Estimated by a model fitted to DFT

Task: estimate the ML-r2SCAN+rVV10 result for tetragonal Ta2Si(112) on top of monoclinic TaAs2(10-1).
Answer: work of separation 2.9 J/m²

Q: What does ML-r2SCAN+rVV10 give for P-6m2 ZrTe(10-10) on Pa-3 SrN2O6(110) (remark: this method failed a lab check: work of separation)?
A: The work of separation is 0.27 J/m².

Task: estimate the ML-r2SCAN+rVV10 result for cubic CeO2(111) on top of rhombohedral ZnPdF6(0001).
Answer: work of separation 0.86 J/m²

Task: estimate the ML-r2SCAN+rVV10 result for cubic Co(100) on top of monoclinic Hf2Te(100).
Answer: work of separation 2.97 J/m²

Task: estimate the ML-r2SCAN+rVV10 result for cubic PtIn2(110) on top of hexagonal Sm(0001).
Answer: work of separation 2.5 J/m²

Task: estimate the ML-r2SCAN+rVV10 result for P-3m1 BaMg2P2(0001) on P-3m1 Er2O2Se(01-11).
Answer: work of separation 0.89 J/m²

Q: What does ML-r2SCAN+rVV10 give for tetragonal Ca4As2O(101) on top of tetragonal InPS4(100)?
A: The work of separation is 0.52 J/m².

Q: What does ML-r2SCAN+rVV10 give for cubic CoGa(110) on top of tetragonal PbClF(001) (remark: this method failed a lab check: work of separation)?
A: The work of separation is 0.4 J/m².

Q: What does ML-r2SCAN+rVV10 give for cubic ZrRh3(111) on top of cubic ScPt3(111)?
A: The work of separation is 4.94 J/m².

Task: estimate the ML-r2SCAN+rVV10 result for cubic FeS2(100) on top of cubic KF(100).
Answer: work of separation 0.35 J/m²

Q: What does ML-r2SCAN+rVV10 give for Fm-3m KCl(100) on R-3m RbPrSe2(0001)?
A: The work of separation is 0.23 J/m².

Task: estimate the ML-r2SCAN+rVV10 result for cubic TbN(100) on top of orthorhombic CoAsS(100).
Answer: work of separation 1.17 J/m²

Q: What does ML-r2SCAN+rVV10 give for tetragonal Ta2Ni(101) on top of orthorhombic ZrPtGe(100)?
A: The work of separation is 4.1 J/m².

Task: estimate the ML-r2SCAN+rVV10 result for tetragonal Nb5Se4(100) on top of orthorhombic Pd2B(110).
Answer: work of separation 0.88 J/m²

Task: estimate the ML-r2SCAN+rVV10 result for orthorhombic Ru2Si(001) on top of hexagonal La(0001).
Answer: work of separation 3.49 J/m²

Q: What does ML-r2SCAN+rVV10 give for orthorhombic Ti9Se2(010) on top of cubic TiRu(100)?
A: The work of separation is 3.97 J/m².